Estimated by a model fitted to DFT

* tetragonal TiSb$_2$(112)/tetragonal Ga$_2$AsP(100) [zincblende (110)] stack: ML-estimated r2SCAN+rVV10 (remark: this method failed a lab check: work of separation) work of separation 1.35 J m-2
* F-43m AlAs(100) on I4/mmm Ba2ZrS4(001): ML-estimated r2SCAN+rVV10 work of separation 0.91 J m-2
* Si-terminated Ti$_3$SiC$_2$(0001)–TiN(001) interface: ML-estimated r2SCAN+rVV10 (remark: this method has passed no lab check, and failed one on pairs that react) work of separation 1.8 J m-2
* L12 CuAu$_3$(110)/cubic Ag$_2$O(110) stack: ML-estimated r2SCAN+rVV10 (remark: this method failed a lab check: work of separation) work of separation 2.17 J m-2
* Pmmn RuB2(100) on P6322 Ni3N(10-11): ML-estimated r2SCAN+rVV10 work of separation 4.53 J m-2
* I4/mmm WSi2(001) on P42/mnm ZnSb2O6(100): ML-estimated r2SCAN+rVV10 (remark: this method failed a lab check: work of separation) work of separation 2.84 J m-2
* hexagonal AuSn(0001)/SiO$_2$(100) (P4$_3$2$_1$2) stack: ML-estimated r2SCAN+rVV10 (remark: this method failed a lab check: work of separation) work of separation 1.89 J m-2
* orthorhombic LaScO$_3$(001)/rhombohedral Ba$_3$Nb$_2$O$_8$(01$\bar{1}$2) stack: ML-estimated r2SCAN+rVV10 work of separation 1.36 J m-2
* Cmcm NbB(010) on I41/amd Zr9S2(001): ML-estimated r2SCAN+rVV10 work of separation 4.29 J m-2
* trigonal Sm$_2$O$_2$S(01$\bar{1}$1)/tetragonal CsAgO(110) stack: ML-estimated r2SCAN+rVV10 work of separation 0.61 J m-2
* P-3m1 La2O3(0001) on P2/c GdTaO4(010): ML-estimated r2SCAN+rVV10 work of separation 1.53 J m-2
* Cmcm SrSn(010) on P-6m2 TaN(10-11): ML-estimated r2SCAN+rVV10 work of separation 1.57 J m-2
* Fd-3m LaNi2(111) on Pnma PdGe(101): ML-estimated r2SCAN+rVV10 work of separation 2.64 J m-2
* rhombohedral CdCN$_2$(01$\bar{1}$2)/trigonal SrMg$_2$N$_2$(10$\bar{1}$1) stack: ML-estimated r2SCAN+rVV10 work of separation 0.93 J m-2
* bcc W(110)/monoclinic Bi$_2$In$_4$S$_9$(001) stack: ML-estimated r2SCAN+rVV10 (remark: this method failed a lab check: work of separation) work of separation 2.64 J m-2
* cubic ScPtSb(110)/rhombohedral KNdTe$_2$(10$\bar{1}$4) stack: ML-estimated r2SCAN+rVV10 work of separation 0.84 J m-2